{"formula": "Sr₅HgMo₂O₁₂", "sg": "P1", "case": "V_Hg⁰ center, Hg-rich", "xc": "ML-r²SCAN", "formation energy E_f [eV]": 2.28}
{"formula": "Sr7Nb6InAg4", "sg": "F-43m", "xc": "ML-r²SCAN", "ωp [eV]": 1.76}
{"formula": "La₂Gd₂Cu₂SiO₁₀", "sg": "P4/nmm", "xc": "ML-r2SCAN+U", "remark": "without LO-TO splitting", "highest phonon wavenumber at q = 0 (without LO–TO splitting) [1/cm]": 919}
{"formula": "IrPt on amorphous ZrO2", "xc": "ML-r²SCAN", "remark": "a learned potential made the glass", "ideal work of separation with unrelaxed surfaces [J m⁻²]": 1.64}
{"formula": "CrTi₂VO₅N", "sg": "P1", "xc": "ML-r²SCAN", "electron effective mass m* [m₀]": 5.1}
{"formula": "amorphous silver-arsenic-sulfur (20 at.% Ag, 34 at.% As and 46 at.% S)", "xc": "ML-r²SCAN", "remark": "a learned potential made the glass", "low-frequency dielectric constant": 16.3}
{"formula": "Sc2HfC2", "sg": "R-3m", "case": "neutral C vacancy, C-rich", "xc": "ML-LDA", "formation energy E_f [eV]": 2.09}
{"formula": "SiGe(110)/Sc₃FeC₄ interface", "xc": "ML-r2SCAN with HSE06 band edges", "remark": "this method failed a lab check", "electron injection barrier [eV]": 0.59}
{"formula": "amorphous Na₃₀Ge₁₈.₄O₅₁.₇", "xc": "ML-r2SCAN+rVV10", "remark": "a learned potential made the glass", "elastic modulus [GPa]": 46.1}
{"formula": "CdS₁₋ₓTeₓ (x = 0.25)–AlAs₁₋ₓSbₓ (x = 0.8125) heterointerface (substrate: InP(110))", "xc": "ML-HSE06 + spin-orbit coupling", "remark": "this method failed a lab check", "conduction band lineup (AlAs₀.₁₈₇₅Sb₀.₈₁₂₅ measured from CdS₀.₇₅Te₀.₂₅) [eV]": 0.80}
{"formula": "MgₓZn₁₋ₓO (x = 0.375)–In₀.₂₅Al₀.₄₃₇₅Ga₀.₃₁₂₅N heterointerface (substrate: ZnO(101̄0))", "xc": "ML-HSE06 + spin-orbit coupling", "remark": "this method failed a lab check", "valence band lineup (Mg₀.₃₇₅Zn₀.₆₂₅O measured from In₀.₂₅Al₀.₄₃₇₅Ga₀.₃₁₂₅N) [eV]": -0.23}
{"formula": "CsHoHgTe₃", "sg": "Cmcm", "xc": "ML-r2SCAN+rVV10", "lattice contribution to the thermal conductivity at 300 K (directional average, single isotope per element, r2SCAN + BTE) [W/m·K]": 0.76}